Estimates for ideal, clean interfaces

Formula, Method, Work per unit area to separate the interface into two free surfaces [J m-2]
C49 ZrSi2 (001) covered by CrB-type TaB (111), ML-r2SCAN+rVV10, 3.74